Q: What does ML-r2SCAN+rVV10 give for a (001) slab of SrCa2BiP (P4/mmm) (from the bulk band edges)?
A: The ionization potential (IP) is 2.60 eV.